Estimated by a model fitted to DFT

crystal	space group	system	functional	result
ZrO2	P21/c	Sb migration by the vacancy mechanism, monoclinic, on Zr's site, paired with a vacancy of Zr, charge -3	ML-HSE06	energy barrier for diffusion (excluding formation) 2.91 eV
SiC	-	Cr interstitial with charge 0, 3C	ML-estimated r2SCAN	migration barrier 3.28 eV